Surrogate-model predictions

bcc Li(111)/hexagonal Ti5Si3(0001) | ML-r2SCAN+rVV10 | work of separation: 1.88 J m⁻²
Pm-3m TiRe(111) on Pnma Ir3Si4(100) | ML-r2SCAN+rVV10 | work of separation: 5.18 J m⁻²
fcc Rh(110)/TiO2(101) [P42/mnm] | ML-r2SCAN+rVV10 (remark: this method failed a lab check: work of separation) | work of separation: 1.87 J m⁻²
orthorhombic NiSi(011)/hexagonal CuS(0001) | ML-r2SCAN+rVV10 | work of separation: 1.81 J m⁻²
Ga2O3(11−20) (corundum structure) with a CuPd(110) overlayer | ML-r2SCAN+rVV10 (remark: this method failed a lab check: a work of adhesion's change between two substrates) | work of separation: 1.38 J m⁻²
L12 NbRh3(110)/hexagonal Ru(0001) | ML-r2SCAN+rVV10 | work of separation: 4.56 J m⁻²
CrB-type TaB(010)/hexagonal Be(0001) | ML-r2SCAN+rVV10 | work of separation: 4.3 J m⁻²
MgWO4(010) (wolframite structure) with a Ca(111) overlayer | ML-r2SCAN+rVV10 (remark: this method failed a lab check: a work of adhesion's change between two substrates) | work of separation: 1.21 J m⁻²
orthorhombic V3B4(001)/antiperovskite Ti3InN(100) | ML-r2SCAN+rVV10 | work of separation: 6.62 J m⁻²
orthorhombic Pd3S(001)/rhombohedral ZnPdF6(01-12) | ML-r2SCAN+rVV10 (remark: this method failed a lab check: work of separation) | work of separation: 1.58 J m⁻²
orthorhombic NiGe(001)/B2 YAg(100) | ML-r2SCAN+rVV10 | work of separation: 3.23 J m⁻²
P6/mmm NdGa2(10-12) on Pa-3 CuS2(100) | ML-r2SCAN+rVV10 | work of separation: 2.85 J m⁻²
I41md NbP(103) on P-3m1 AgScSe2(10-10) | ML-r2SCAN+rVV10 (remark: this method failed a lab check: work of separation) | work of separation: 0.94 J m⁻²
P6/mmm ZrB2(10-11) on Pnma GeS(100) | ML-r2SCAN+rVV10 (remark: this method failed a lab check: work of separation) | work of separation: 1.71 J m⁻²
P63/mmc Zr2InN(0001) on Fm-3m Cu(111) | ML-r2SCAN+rVV10 | work of separation: 4 J m⁻²
NaTl-type LiGa(110)/rhombohedral Ni3Se2(01-12) | ML-r2SCAN+rVV10 | work of separation: 1.66 J m⁻²